# Values estimated by a neural network for real and hypothetical materials

NbS4 (niobium sulfide) (C2/c, no. 15), arsenic-for-sulfur substitution; ML-r²SCAN+rVV10 with HSE06 band edges (remark: further charges may be stable); (0/−) charge transition level above the VBM 0.70 eV